crystal & functional & result \\
\hline
trigonal Li$_{2}$CeN$_{2}$ (0001)/tetragonal BaTiO$_{3}$ (210) heterointerface & ML-r²SCAN+rVV10 with HSE06 band edges & VBO (Li$_{2}$CeN$_{2}$ relative to BaTiO$_{3}$) 1.73 eV \\
hexagonal BaAgSb (11$\bar{2}$0)/tetragonal AlInAs$_{2}$ (001) [zincblende (100)] heterointerface & ML-r²SCAN+rVV10 with HSE06 band edges & VBO (BaAgSb relative to AlInAs$_{2}$) 0.80 eV \\